Source of all values: a machine-learned model estimating the named method's output, not calculations or measurements. Some random noise has been added.

If you need the neutral-state binding energy for a complex of a single N atom replacing F and an interstitial Pd atom at nearest-neighbour separation in fluorite CaF2, ML-estimated HSE06 gives about 5.4 eV.
Estimated neutral-pair binding energy for zinc-blende GaP containing Cu substituting for Ga and H at an interstitial site as nearest neighbours (ML-estimated HSE06): 2.32 eV.
ML-estimated HSE06 puts the complex binding energy (sum of the two neutral formation energies minus that of the neutral pair) for a complex of Re substituting for Hf and one Li atom in an interstitial position at nearest-neighbour separation in polar orthorhombic HfO2 at about 4.3 eV.
Modelling the nearest-neighbour configuration of Br occupying one O site and the Ga_Si substitutional defect in α-quartz SiO2 with ML-estimated HSE06, one finds that the pairing energy (isolated neutral defects minus neutral pair, positive if bound) is about 6.63 eV.
The defect binding energy (pair and separate parts all uncharged, positive means bound) that ML-estimated HSE06 assigns to a single Li atom replacing B in the first coordination shell of one Cl atom in place of a host N atom in bulk hexagonal BN is 8.51 eV.
The table lists the ML-estimated HSE06 binding energy (cost of moving the two defects far apart, all species neutral) for Ni on the Ga sublattice paired with an interstitial Fe atom at nearest-neighbour distance in GaSb as 1.1 eV.
